Estimated by a model fitted to DFT

Formula  Method  Remark  Work of separation [J/m²]
Pm-3n Mo3Ge(111) on R-3m Ti8C5(0001)  ML-estimated r²SCAN+rVV10  -  4.4
Pnma SnS(100) on P-3m1 La2O3(01-11)  ML-estimated r²SCAN+rVV10  -  0.6
LaSn3 (100) on NiSb (0001)  ML-estimated r²SCAN+rVV10  -  2.7
CaAg (010) on TaP (001)  ML-estimated r²SCAN+rVV10  -  2.3
R-3 BaSnF6(11-20) on Immm CsO(011)  ML-estimated r²SCAN+rVV10  -  0.4
Sr2Nb5O9 (001) on InGaO3 (11-20)  ML-estimated r²SCAN+rVV10  this method failed a lab check: work of separation  2.3
Be (0001) bonded to MgB-terminated MgB2 (10−14) (aluminium diboride structure)  ML-estimated r²SCAN+rVV10  this method has passed no lab check, and failed one on pairs that react  2.4
TaN (10-11) (P-62m) on V2AlC (0001)  ML-estimated r²SCAN+rVV10  -  4.5